Formula & Space group & Theory & Conduction-band effective mass along c [mₑ] \\
\hline
Li2BeGeO4 & Pc & ML-r2SCAN meta-GGA & 0.52 \\
Ac$_2$CoGaMg$_2$Ni$_8$O$_{16}$ & P-1 & ML-r²SCAN+U & 3.8 \\
Rb$_3$Se$_6$Sr$_2$U & C2/m & ML-r²SCAN+rVV10 & 6.5 \\
Mo$_7$O$_{30}$Zr$_7$ & R-3 & ML-r²SCAN+U & 5.1 \\
C$_{37}$CsReSi$_{37}$ & I-4m2 & ML-r2SCAN meta-GGA & 1.75 \\
Al$_2$HgSe$_4$ & I-4 & ML-r2SCAN meta-GGA & 0.255 \\
K3TaSe4 & Pnma & ML-r²SCAN+rVV10 & 2.54 \\
samarium tantalate (SmTaO$_4$) & I4$_1$/a & ML-r2SCAN meta-GGA & 7.9 \\
F$_4$MnSe$_2$Sr$_3$ & R-3 & ML-r2SCAN meta-GGA & 1.23 \\
RbPbMnBr5 & C2/c & ML-r²SCAN+U & 1.17 \\
InSbSe$_4$ & P-42c & ML-r²SCAN+rVV10 & 0.39 \\
As$_4$Zn$_3$ & Fdd2 & ML-r²SCAN+rVV10 & 0.238 \\
I$_6$PaV & P-31m & ML-r²SCAN+U+rVV10 & 4.7 \\
AsCaLi$_4$N & C2/c & ML-r2SCAN meta-GGA & 0.35 \\
bismuth manganese oxynitrate (Bi$_3$Mn$_4$O$_{12}$(NO$_3$)) & P312 & ML-r²SCAN+U & 4.9 \\
O$_4$Pb$_3$Zn & Pmn2$_1$ & ML-r2SCAN meta-GGA & 0.62 \\
NbO$_6$SbSc & P4$_2$nm & ML-r²SCAN+U & 4.6 \\
barium vanadium sulfide (BaVS$_3$) & Pnma & ML-r2SCAN meta-GGA & 3.9 \\
Cs3Nb2SnAs3 & Cmce & ML-r²SCAN+rVV10 & 0.89 \\
Cs3Rb(SnO3)2 & P-3m1 & ML-r2SCAN meta-GGA & 0.46 \\
AlGaCoTe4 & I-4 & ML-r²SCAN+rVV10 & 1.41 \\
Ca$_8$Ga$_2$O$_{41}$Ta$_{12}$ & Fdd2 & ML-r2SCAN meta-GGA & 1.21 \\
AlCs$_3$P$_2$ & Ibam & ML-r²SCAN+rVV10 & 0.30 \\
ClHIU & R3m & ML-r²SCAN+rVV10 & 5.6 \\
Al$_2$Hg$_2$K$_2$Te$_7$Zn & P1 & ML-r²SCAN+rVV10 & 0.31 \\
SrBPO5 & P3121 & ML-r2SCAN meta-GGA & 0.49 \\
CaLi$_2$O$_6$Si$_2$ & Pmma & ML-r²SCAN+U & 0.53 \\
cesium tetrabromoaluminate (CsAlBr$_4$) & Pnma & ML-r²SCAN+rVV10 & 0.41 \\
CaZnSnF6 & P312 & ML-r2SCAN meta-GGA & 0.63 \\
Sc2ZrCo4Sb4 & I-42m & ML-r2SCAN meta-GGA & 2.24 \\
C$_2$N$_{10}$Sr$_{11}$ & P4$_2$/mnm & ML-r2SCAN meta-GGA & 0.54 \\
Ca$_2$Mg$_2$Se$_3$Te$_6$Zn$_5$ & P2/m & ML-r2SCAN meta-GGA & 0.53 \\